{"compound": "tetragonal intermetallic CaFeAuGa2", "space_group": "P4/nmm", "method": "ML-DFT-r2SCAN", "resistivity–mean free path product (ρλ) [×10⁻¹⁶ Ω m²]": 18}
{"compound": "orthorhombic intermetallic Mg3AuIn2", "space_group": "Amm2", "method": "ML-DFT-r2SCAN", "resistivity–mean free path product (ρλ) [×10⁻¹⁶ Ω m²]": 11}
{"compound": "tetragonal CaPd2Si2 (calcium palladium silicide)", "space_group": "I4/mmm", "method": "ML-DFT-r2SCAN", "resistivity–mean free path product (ρλ) [×10⁻¹⁶ Ω m²]": 11}
{"compound": "orthorhombic Zn2CrSe4 (zinc chromium selenide)", "space_group": "Imma", "method": "ML-r2SCAN+U", "resistivity–mean free path product (ρλ) [×10⁻¹⁶ Ω m²]": 41}
{"compound": "orthorhombic Al16In15Ge5Pt4", "space_group": "Pmma", "method": "ML-DFT-r2SCAN", "resistivity–mean free path product (ρλ) [×10⁻¹⁶ Ω m²]": 24}
{"compound": "rhombohedral intermetallic Ba6Sr8Ni", "space_group": "R-3", "method": "ML-DFT-r2SCAN", "resistivity–mean free path product (ρλ) [×10⁻¹⁶ Ω m²]": 70}
{"compound": "rhombohedral intermetallic Ba2Sr2In3", "space_group": "R-3m", "method": "ML-DFT-r2SCAN", "resistivity–mean free path product (ρλ) [×10⁻¹⁶ Ω m²]": 44}
{"compound": "orthorhombic AlRhAs4 (aluminum rhodium arsenide)", "space_group": "Pbam", "method": "ML-DFT-r2SCAN", "resistivity–mean free path product (ρλ) [×10⁻¹⁶ Ω m²]": 51}
{"compound": "tetragonal MnCo2CuN (manganese cobalt copper nitride)", "space_group": "P4/mmm", "method": "ML-DFT-r2SCAN", "resistivity–mean free path product (ρλ) [×10⁻¹⁶ Ω m²]": 14}
{"compound": "orthorhombic intermetallic Mg8ZnPt3Au7", "space_group": "Pmm2", "method": "ML-DFT-r2SCAN", "resistivity–mean free path product (ρλ) [×10⁻¹⁶ Ω m²]": 12}
{"compound": "orthorhombic intermetallic La5RhIn2", "space_group": "Pbam", "method": "ML-DFT-r2SCAN", "resistivity–mean free path product (ρλ) [×10⁻¹⁶ Ω m²]": 30}
{"compound": "LaRh4Ge2", "space_group": "Cm", "method": "ML-DFT-r2SCAN", "resistivity–mean free path product (ρλ) [×10⁻¹⁶ Ω m²]": 23}
{"compound": "monoclinic VFe2TiN (vanadium iron titanium nitride)", "space_group": "C2/m", "method": "ML-DFT-r2SCAN", "resistivity–mean free path product (ρλ) [×10⁻¹⁶ Ω m²]": 17}
{"compound": "tetragonal Au3MoSn3AgNi8", "space_group": "P4/mmm", "method": "ML-DFT-r2SCAN", "resistivity–mean free path product (ρλ) [×10⁻¹⁶ Ω m²]": 14}
{"compound": "hexagonal Rh8Te (rhodium telluride)", "space_group": "P-62m", "method": "ML-DFT-r2SCAN", "resistivity–mean free path product (ρλ) [×10⁻¹⁶ Ω m²]": 9}
{"compound": "orthorhombic Sc2B3Co", "space_group": "Cmmm", "method": "ML-DFT-r2SCAN", "resistivity–mean free path product (ρλ) [×10⁻¹⁶ Ω m²]": 19}